ML estimates for known or invented materials (not calculations)

Na<sub>3</sub>OPS<sub>3</sub> (Cmc2<sub>1</sub>) by ML-r2SCAN, quasi-harmonic to first order => α<sub>V</sub>/3 at 300 K (r2SCAN) 26.8 ppm/K
CaBi2O4 (C2/c), C on O's site by ML-HSE06 hybrid DFT (remark: further charges may be stable) => acceptor ionization energy (0/-1) 2.71 eV